formula; functional; remark; ΔE_c (barrier for electrons) [eV]
amorphous Mg0.9Hf0.1O1.1–GaN interface; ML-r²SCAN with hybrid band edges; "a learned potential made the glass; this method failed a lab check"; 1.07